# Values estimated by a neural network for materials that may not exist (not first-principles results)

Crystal & Space group & System & Method & Remark & Result \\
\hline
Cu3VS4 & P-43m & Cu-on-vanadium antisite defect (Cu_V) & ML-HSE06 & further charges may be stable & (0/1-) CTL above the VBM 0.63 eV \\
MgSe/Zn0.3125Cd0.6875Se0.875Te0.125 heterostructure on a (110) InP substrate & - & - & ML-HSE06 + SOC & this method failed a lab check & VBO (MgSe − Zn0.3125Cd0.6875Se0.875Te0.125) -1.17 eV \\